According to ML-r2SCAN+rVV10, yttrium disilicide (YSi2) (P321) has a Debye temperature of the mean phonon frequency of 432 K.
According to ML-r2SCAN with spin–orbit coupling, C4H10ClF2N (P2_1/c) has a conduction spin splitting coefficient α of 0.0000 eV Å.
According to ML-r2SCAN, against HSE06's band edges, the point defect F_O in Li2SrTa2O7 (I4/mmm) has a defect's deepest level, from the nearer band edge of 0.344 eV.
According to ML-r2SCAN, HfTi2PtC (P4/mmm) has a least unscreened plasma energy over polarisations of 2.59 eV.
At the ML-r2SCAN level, lithium hexafluoroplatinate(IV) (Li2PtF6) (P321) shows a largest longitudinal e of 0.06 C/m².
According to ML-r2SCAN+rVV10 shifted to the HSE06 gap, Bi7IrBr12 (R-3) has an onset of direct absorption at 1 per μm of 2.11 eV.
According to ML-r2SCAN, Dy2ThS5 (Pnma) has an elastic constant (C44) of 47.7 GPa.
According to ML-r2SCAN, Ca3RhZn8 (Pn-3m) has a bulk over shear modulus of 1.98.